Estimates, from a fitted model

compound | ML-estimated c lattice parameter [Å]
Nb0.18Ti0.82S2 [P-3m1] 8.06
Er1 Fe1 O1 Sb1 [P4/nmm] 8.86
Cs1 Ni1 S1 [I4/m] 7.73
Ce3GeSb5 [P63/mcm] 6.67
B2 Co3 Li1 [P6/mmm] 3.598
ZrCl0.646Bi2.584 [P63/mcm] 8.68
Nb0.3V0.7B2 [P6/mmm] 3.503
Ba6 Fe11 N2 O26 [P-3m1] 8.24